Surrogate-model predictions (not simulated directly):

crystal  symmetry  method  shear modulus μ [GPa]
CaMnO12Sr3Ti3  Pma2, no. 28  ML-r²SCAN+U  112